Rough figures, taken from calculations and perturbed at random

| crystal | symmetry | system | method | E<sub>b</sub> for neutral pair from neutral constituents (energy released on pairing) [eV] |
|---|---|---|---|---|
| InGaZnO4 | P2/m | Al on Ga's site next to Sn on In's site, an ordered alloy | approximate HSE06 hybrid DFT | -0.15 |